Machine-learning estimates, not calculations

surrogate r²SCAN+rVV10 gives Im-3m Nb(110) on I4/mcm V5Si3(101) a W_sep of 4.36 J/m^2.
surrogate r²SCAN+rVV10 predicts that Tl(0001) in contact with Ta2Si(101) (CuAl2 structure) (remark: this method has passed no lab check, and failed one on pairs that react) has a W_sep of 1.68 J/m^2.